compound & space group & theory & −ε′/ε″ (633 nm) \\
\hline
Au4GaGe2Bi & P2/m & ML-r2SCAN meta-GGA & 1.2 \\